Surrogate-model predictions

{"compound": "zinc-blende SiGe", "system": "complex formed by F in an interstitial position and O in an interstitial position, ordered alloy phase", "method": "ML-HSE", "binding energy ((Fᵢ-Oᵢ) (q = -1) formed from Fᵢ (q = -1) + Oᵢ (q = 0), energy released on pairing) [eV]": 0.48}
{"compound": "wurtzite AlN", "space_group": "P63mc", "system": "Fe on Al's site next to interstitial Cl", "method": "ML-HSE", "remark": "shallow levels aren't counted", "(-/0) thermodynamic transition level above the valence band edge [eV]": 3.58}
{"compound": "rutile (titanium(IV) oxide)", "system": "complex formed by a Ti vacancy defect and Na in an interstitial position", "method": "estimated HSE", "remark": "shallow levels aren't counted", "(2-/-) thermodynamic transition level above the valence band edge [eV]": 1.34}
{"compound": "sphalerite zinc monoselenide", "system": "complex formed by a Mg substitutional on Zn and F in an interstitial position", "method": "ML-predicted HSE", "binding energy ((Mg_Zn-Fᵢ) (q = -1) formed from Mg_Zn (q = 0) + Fᵢ (q = -1), energy released on pairing) [eV]": 0.28}
{"compound": "monoclinic hafnium dioxide", "space_group": "P2₁/c", "system": "complex formed by an In substitutional on Hf and a Te substitutional on O", "method": "ML-estimated HSE", "binding energy ((In_Hf-Te_O) (q = -1) formed from In_Hf (q = -1) + Te_O (q = 0), energy released on pairing) [eV]": 0.69}
{"compound": "diamond-cubic Ge", "space_group": "Fd-3m", "system": "Te on Ge's site next to a vacancy of Ge", "method": "ML-predicted HSE", "binding energy (neutral defects, energy released on pairing) [eV]": 3.06}
{"compound": "hafnium zirconate", "space_group": "Pc", "system": "complex formed by a Na substitutional on Zr and a P substitutional on O, ordered alloy phase", "method": "ML-HSE", "remark": "shallow levels aren't counted", "(0/2+) thermodynamic transition level above the valence band edge [eV]": 2.68}
{"compound": "α-quartz silicon(IV) oxide", "system": "complex formed by a B substitutional on Si and a Re substitutional on Si", "method": "ML-estimated HSE", "binding energy (neutral defects, energy released on pairing) [eV]": 3.84}
{"compound": "corundum aluminium oxide", "space_group": "R-3c", "system": "P diffusing interstitially, q = +3", "method": "ML-estimated r²SCAN", "migration barrier [eV]": 2.81}
{"compound": "antiferrodistortive strontium titanium oxide", "system": "complex formed by a Sr vacancy defect and Be in an interstitial position", "method": "surrogate HSE", "binding energy (Fermi level in the middle of the gap, energy released on pairing) [eV]": 1.09}
{"compound": "wurtzite gallium mononitride", "system": "complex formed by a Se substitutional on N and a native N interstitial", "method": "ML-estimated HSE", "remark": "shallow levels aren't counted", "(+/2+) thermodynamic transition level above the valence band edge [eV]": 0.95}
{"compound": "tetragonal rutile tin(IV) oxide", "system": "complex formed by a P substitutional on Sn and Ni in an interstitial position", "method": "ML-predicted HSE", "binding energy (neutral defects, energy released on pairing) [eV]": 0.75}